Formula, Symmetry, Case, Theory, Remark, Result
monoclinic BaHfMoN4, "P21/m, #11", -, ML-r2SCAN, -, shear modulus 23.5 GPa
NAsO4, Pna21, -, ML-r2SCAN, -, formation energy -0.63 eV per atom
monoclinic SiO2 (silicon dioxide), "Cm, #8", oxygen-site yttrium, "an ML model of the study of a defect (r²SCAN, against HSE06's band edges)", further charges may be stable, "defect's formation energy in mid-gap, under the growth that favours it 4.06 eV"
rutile-type iridium oxide (100)–nickel(111) interface, -, -, ML-r²SCAN+rVV10, this method failed a lab check, work of separation 3.14 J/m²